Surrogate-model predictions

When Pm-3m TmTl(111) on I41/amd Sn(101) is calculated with estimated r²SCAN+rVV10, the work of interfacial separation is 1.93 J m-2. When R-3c Ga2O3(01-12) on R-3c Fe2O3(01-12) is calculated with estimated r²SCAN+rVV10, the work of interfacial separation is 3.18 J m-2. When P63mc GaN(11-20) on P4/nmm CaHBr(001) is calculated with estimated r²SCAN+rVV10, the work of interfacial separation is 0.55 J m-2. We ran estimated r²SCAN+rVV10 on Hf5Al3N(10-10) on a pentatungsten trisilicide (110) substrate and found that its work of interfacial separation is 3.81 J m-2. When vanadium diboride (10-12) on a Cu3Au(100) substrate is calculated with estimated r²SCAN+rVV10, the work of interfacial separation is 3.85 J m-2. When silver(100) on a dihafnium sulfide (0001) substrate is calculated with estimated r²SCAN+rVV10, the work of interfacial separation is 3.28 J m-2. When germanium(100) on a manganese telluride (10-10) substrate is calculated with estimated r²SCAN+rVV10, the work of interfacial separation is 0.94 J m-2. We ran estimated r²SCAN+rVV10 on Hf3Al3C5(0001) on a niobium(110) substrate and found that its work of interfacial separation is 3.37 J m-2. We ran estimated r²SCAN+rVV10 on TiRu(110) on a molybdenum(110) substrate and found that its work of interfacial separation is 6.05 J m-2. We ran estimated r²SCAN+rVV10 on Pmmn CuTe(001) on Fm-3m Cu(111) and found that its work of interfacial separation is 1.05 J m-2. When Cr3C(001) on a Sr2Sn(101) substrate is calculated with estimated r²SCAN+rVV10 (remark: this method failed a lab check: work of separation), the work of interfacial separation is 2.56 J m-2. When a potassium(110)/hafnium oxide (110) (polar orthorhombic hafnia type) stack is calculated with estimated r²SCAN+rVV10 (remark: this method failed a lab check: a work of adhesion's change between two substrates), the work of separation (WoS) is 0.7 J m-2. We ran estimated r²SCAN+rVV10 on Nb2Se(001) on a Pt3Te4(0001) substrate and found that its work of interfacial separation is 0.72 J m-2. We ran estimated r²SCAN+rVV10 on TmMg(100) on a Ti3InN(100) substrate and found that its work of interfacial separation is 2.59 J m-2. When monoclinic molybdenum dioxide (010) on a Pd3Sn(111) substrate is calculated with estimated r²SCAN+rVV10, the work of interfacial separation is 1.12 J m-2. We ran estimated r²SCAN+rVV10 on I41/amd Sn(100) on Fm-3m Ag(111) and found that its work of interfacial separation is 1.53 J m-2. When a gold(001)/calcium hexaboride-structured lanthanum hexaboride (111) stack is calculated with estimated r²SCAN+rVV10 (remark: this method has passed no lab check, and failed one on pairs that react), the work of separation (WoS) is 1.78 J m-2. When Cu3Au(110) on a niobium-tin(110) substrate is calculated with estimated r²SCAN+rVV10, the work of interfacial separation is 4 J m-2. We ran estimated r²SCAN+rVV10 on Imm2 SrSi6N8(100) on Fm-3m PbTe(100) and found that its work of interfacial separation is 1.03 J m-2. We ran estimated r²SCAN+rVV10 on Cmcm HfGe2(021) on P63/mcm Zr5Al3C(10-10) and found that its work of interfacial separation is 2.78 J m-2. We ran estimated r²SCAN+rVV10 on F-43m NiMnSb(111) on P63/mmc MoS2(0001) (remark: this method failed a lab check: work of separation) and found that its work of interfacial separation is 1.12 J m-2. We ran estimated r²SCAN+rVV10 on an osmium(0001)/γ-LiAlO2-structured lithium aluminate (100) stack (remark: this method failed a lab check: a work of adhesion's change between two substrates) and found that its work of separation (WoS) is 0.69 J m-2. When calcium pyrovanadate (100) on an indium tantalate (010) substrate is calculated with estimated r²SCAN+rVV10, the work of interfacial separation is 1.13 J m-2. We ran estimated r²SCAN+rVV10 on platinum(100) on a lutetium(10-10) substrate and found that its work of interfacial separation is 5.96 J m-2.